Calculated results with some random noise added

Formula	Symmetry	System	Method	Remark	Result
monoclinic ZrO2	P21/c	defect pair of a Ga-for-Zr substitution and a Ga-for-Zr substitution	approximate hybrid DFT (HSE06)	-	transition level above valence band (0/-2) 1.48 eV
ordered Hf0.5Zr0.5O2	Pc	interstitial F (F_i) diffusion, ordered ferroelectric, charge state -1	approximate DFT (r2SCAN)	-	migration barrier (along [0 0 1]) 0.87 eV
Al2 O3	C2/m	interstitial Cl (Cl_i) diffusion, θ-phase, charge state -1	approximate DFT (r2SCAN)	-	migration barrier (along [0 1 0]) 0.63 eV
wurtzite ZnO	P63mc	defect pair of a N-for-O substitution and a Li-for-Zn substitution	approximate hybrid DFT (HSE06)	the host may rearrange around Li_Zn–N_O(+4); a level of Li_Zn(0) may be missing; Li_Zn probably holds its hole too weakly here; the host may rearrange around N_O(+3)	binding energy (positive if they attract) (Li_Zn(0) + N_O(+3) + h⁺ → Li_Zn–N_O(+4)) 3.11 eV
Si-I	-	substitutional Pt impurity	approximate hybrid DFT (HSE06)	-	transition level above valence band (0/-1) 0.71 eV
Ga1 In1 O4 Zn1	P2/m	defect pair of a W-for-In substitution and a F-for-O substitution, compositionally ordered alloy	approximate hybrid DFT (HSE06)	-	binding energy (positive if they attract) (F_O(+1) + W_In(+1) → F_O–W_In(+2)) -0.49 eV
Au	Fm-3m	migration of the Si_Au–V_Au pair, fcc	approximate DFT (r2SCAN)	-	migration barrier (in all three dimensions) 0.44 eV
zincblende CdTe	F-43m	defect pair of a Cd monovacancy and an As-for-Te substitution	approximate hybrid DFT (HSE06)	As_Te–v_Cd(+2) can rearrange into a lower defect; As_Te–v_Cd can rearrange into a lower defect; the host may rearrange around As_Te(+1)	binding energy (positive if they attract) (As_Te(+1) + v_Cd(0) + h⁺ → As_Te–v_Cd(+2)) 1.7 eV
Al1 La1 O3	R-3c	interstitial Zr (Zr_i) diffusion, rhombohedral, charge state +4	approximate DFT (r2SCAN)	In r2SCAN a form with the displaced host atom further from the guest, or the host further rearranged, lies up to 0.5 eV below the lowest compact form	migration barrier (in all three dimensions) 3.02 eV
monoclinic HfO2	P21/c	Sc on Hf's site next to interstitial Li	approximate hybrid DFT (HSE06)	some electrons of Sc_Hf–Li_i(-1) may be the host's own	transition level above valence band (0/-1) 5.2 eV
wurtzite AlN	-	defect pair of a Hf-for-Al substitution and a Ge-for-Al substitution	approximate hybrid DFT (HSE06)	-	binding energy (positive if they attract) (Ge_Al(+1) + Hf_Al(+1) → Ge_Al–Hf_Al(+2)) -0.48 eV
2H-WS2	P63/mmc	C on S's site next to Ta on W's site	approximate hybrid DFT (HSE06)	-	binding energy (positive if they attract) (Fermi level at mid-gap) -0.13 eV
zincblende SiC	-	defect pair of a Si monovacancy and an Al-for-Si substitution	approximate hybrid DFT (HSE06)	Al_Si–v_Si(0) can rearrange into a lower defect; Al_Si–v_Si can rearrange into a lower defect; Al_Si(0) may not be converged; v_Si can rearrange into a lower defect	binding energy (positive if they attract) (between neutral defects) 0.55 eV
β-Si3N4	-	defect pair of a Si antisite on the N site and a P-for-Si substitution	approximate hybrid DFT (HSE06)	P_Si–Si_N(+2) can rearrange into a lower defect; the host may rearrange around P_Si–Si_N(+2); P_Si–Si_N can rearrange into a lower defect	binding energy (positive if they attract) (P_Si(+1) + Si_N(+1) → P_Si–Si_N(+2)) 0.27 eV
La2O3	P-3m1	F migration by the vacancy mechanism, hexagonal, on O's site, paired with a vacancy of O, charge +3	approximate DFT (r2SCAN)	The guest and the vacancy have formal charges of one sign, so they may repel, and be kept together only by the definition	migration barrier (within the (0 0 1) plane) 0.64 eV
Li1 O3 Ta1	R3c	interstitial Ru (Ru_i) diffusion, rhombohedral, charge state +4, unpaired electrons: 2	approximate hybrid DFT (HSE06)	In r2SCAN the search met a form with two or more host atoms on other elements' sites, 1.9 eV under the path's top	migration barrier (in all three dimensions) 2.67 eV
bixbyite In2O3	Ia-3	defect pair of the H interstitial and a Mo-for-In substitution	approximate hybrid DFT (HSE06)	-	transition level above valence band (+4/+3) 1.31 eV
zinc-blende SiGe	F-43m	C on Si's site next to P on Ge's site, an ordered alloy	approximate hybrid DFT (HSE06)	C_Si–P_Ge(0) can rearrange into a lower defect; C_Si(0) can rearrange into a lower defect	binding energy (positive if they attract) (between neutral defects) -0.02 eV
hexagonal BN	-	B antisite on the N site	approximate hybrid DFT (HSE06)	B_N(+1) may not be converged	transition level above valence band (+1/0) 0.36 eV
cubic Y2O3	Ia-3	defect pair of a N-for-O substitution and a Ge-for-Y substitution	approximate hybrid DFT (HSE06)	-	transition level above valence band (+1/0) 2.47 eV
S1 Zn1	F-43m	interstitial W (W_i) diffusion, zinc-blende, charge state 0	approximate hybrid DFT (HSE06)	The program warned of excitonic_instability at the lowest form or on the highest hop, so an electronic state may not be the lowest; At the highest saddle the closed shell isn't the lowest electronic state; If the spin changes on the way, to 4 unpaired electrons, the barrier in r2SCAN could be as low as 0.61 eV; If the spin changes on the way, to 4 unpaired electrons, the barrier in HSE06 could be as low as 0.64 eV; If the spin changes on the way, to 2 unpaired electrons, the barrier in r2SCAN in the smaller cell could be as low as 0.98 eV	migration barrier (in all three dimensions) 1.58 eV
sinoite (Si2N2O)	-	defect pair of an O monovacancy and a C-for-N substitution	approximate hybrid DFT (HSE06)	-	binding energy (positive if they attract) (C_N(0) + v_O(0) → C_N–v_O(0)) 0.59 eV
Te1 Zn1	F-43m	migration of the Sc_Zn–V_Zn pair, zinc-blende, charge state -1	approximate hybrid DFT (HSE06)	-	migration barrier (in all three dimensions) 1.33 eV
alpha-GaN	-	defect pair of the Li interstitial and an As-for-N substitution	approximate hybrid DFT (HSE06)	-	binding energy (positive if they attract) (between neutral defects) 0.2 eV